| Crystal | Symmetry | Functional | Remark | Result |
|---|---|---|---|---|
| BiPaO4 | I41/amd | ML-r²SCAN | - | optical dielectric constant 6.32 |
| SiGe(110) with a HfNi2Si2 overlayer | - | ML-r2SCAN with HSE06 band edges | this method failed a lab check | Schottky barrier height for electrons 0.69 eV |
| non-crystalline silicon boron strontium germanium oxide (Si0.59B0.22Sr0.12Ge0.07O1.77) | - | ML-r²SCAN | a learned potential made the glass | DC dielectric constant 5.16 |
| NbBa gate on Al2O3 | - | ML-r²SCAN | a learned potential made the glass | unrelaxed work of separation 2.13 J/m^2 |
| monoclinic BiTa2Te6 | C2/m | ML-r2SCAN+rVV10 | - | formation energy from the elements -0.30 eV per atom |
| tetragonal Ti3Rh2Ge | P4/mmm | ML-r²SCAN | - | ħω_p 3.69 eV |
| monoclinic BiVSiO6 | Pc | ML-r2SCAN+rVV10 | - | effective mass of a hole (m*h) 1.92 m0 |
| tetragonal Zr8Bi | I4/mmm | ML-r²SCAN | - | ħω_p 2.99 eV |